Machine-learning estimates for real and hypothetical materials

compound  symmetry  functional  compression modulus [GPa]
orthorhombic sodium telluride (NaTe$_2$)  Pnnm  ML-r²SCAN+rVV10  20.8
rhombohedral copper scandium oxide (CuSc$_{15}$O$_{24}$)  R-3  ML-r²SCAN+rVV10  183
tetragonal scandium molybdenum silicide (Sc$_2$MoSi$_2$)  P4mm  ML-DFT (r2SCAN)  125
tetragonal Sc-Zn compound ScZn$_{11}$  P4/mmm  ML-DFT (r2SCAN)  93
triclinic magnesium nickel tungsten oxide (MgNiW$_2$O$_8$)  P1  ML-r²SCAN+U  135
rhombohedral yttrium beryllium carbide (Y$_6$BeC$_5$)  R-3  ML-r²SCAN+rVV10  100
Mg3Sc6SbPt4C4  P-3m1  ML-DFT (r2SCAN)  124
monoclinic Al$_2$Se$_2$Te  Cc  ML-r²SCAN+rVV10  34.4
orthorhombic Sr-Mg-Au-Hg compound SrMgAuHg$_2$  Imm2  ML-DFT (r2SCAN)  53
orthorhombic platinum zinc silicide (Pt$_5$Zn$_2$Si)  Pbam  ML-DFT (r2SCAN)  218
RhZn3As3  R-3  ML-r²SCAN+rVV10  87
rhombohedral holmium bismuth selenide (HoBiSe$_3$)  R3m  ML-r²SCAN+rVV10  35.7
MnVMo4Ru2  P-42m  ML-DFT (r2SCAN)  240
NiRuSi  P-1  ML-DFT (r2SCAN)  245
monoclinic PdSeS  P2$_1$  ML-r²SCAN+rVV10  44.4
tetragonal Y$_{14}$Al$_2$ZnGa$_2$Au$_2$  P4mm  ML-DFT (PBEsol)  59
Ag2BeSnTe4  I-4  ML-r²SCAN+rVV10  47.8
tetragonal Ca$_2$Ti$_{12}$NbC$_5$Se$_4$  P4/n  ML-DFT (r2SCAN)  113
Sr3UBi6IO14  P21212  ML-r²SCAN+rVV10  55
ZnSc2SiAs4  I-4  ML-r²SCAN+rVV10  68
tetragonal Ti-Rh-Pd-Zn compound TiRhPdZn  I-4m2  ML-DFT (r2SCAN)  192
Hf6Zr9In6AsC8  Pmmn  ML-DFT (r2SCAN)  138
Sc2FeCu9Rh12  P6/mmm  ML-DFT (r2SCAN)  193
monoclinic zirconium nickel palladium arsenide (Zr$_3$Ni$_3$PdAs$_4$)  Pm  ML-DFT (r2SCAN)  145
hexagonal nickel aluminum antimonide (Ni$_6$AlSb$_2$)  P-62m  ML-DFT (r2SCAN)  158
MgCoCr4O8  F-43m  ML-r²SCAN+U  192
monoclinic Hf$_{15}$Si$_{16}$Sb  Cm  ML-DFT (PBEsol)  150
monoclinic platinum tin oxide (PtSnO$_4$)  C2/m  ML-r²SCAN+U  78
hexagonal titanium niobium aluminum boride (Ti$_2$NbAlB$_8$)  P6/mmm  ML-DFT (r2SCAN)  246
Ni(BrO3)(OH)·H2O  Pbca  ML-r²SCAN+rVV10  42.4
tetragonal Zn$_8$I$_8$O$_{27}$  P-4m2  ML-DFT (r2SCAN)  59
triclinic Ba$_6$MnAl(FeO$_3$)$_6$  P-1  ML-r²SCAN+U  113